ML estimates for materials that may not exist (not simulated directly):

With ML-RPBE, we obtain for the Mo₅Si₂ (1 1 -1) surface in C2, No. 5 a *COOH adsorption energy ΔE from RPBE of -1.41 eV.

With ML-r2SCAN, we obtain for Ba₂NdNbO₆ in P2₁/c, No. 14 a clamped-ion dielectric permittivity ε(∞) of 4.51.

Calculations on Au(001) on Ti-ended Ti2SnC(0001) (211 MAX structure) with ML-r2SCAN+rVV10 (remark: this method failed a lab check) yield a work of interfacial separation per unit area of 4.49 J/m².

With ML-r2SCAN+rVV10, we obtain for the cubic BaS(100)/palmierite-type Ba₃P₂O₈(0001) interface (remark: this method failed a lab check) an interface separation energy of 0.45 J/m².

Calculations on amorphous HfMgOxNy (Hf:Mg = 81:19, O:N = 50:50) with ML-r2SCAN+rVV10 (remark: a learned potential made the glass) yield a Young's modulus of 158 GPa.

With ML-r2SCAN with HSE06 band edges, we obtain for a film of TiCu₂Al on Si(110), with As segregated at the interface (remark: this method failed a lab check) a Schottky barrier height for electrons of 0.25 eV.

With ML-r2SCAN, we obtain for Ca2Al2GeO7 in P21 an ε(0) of 10.3.

Calculations on Ti5CuB2 in I4/mcm with ML-r2SCAN yield a ΔEf of -0.40 eV/atom.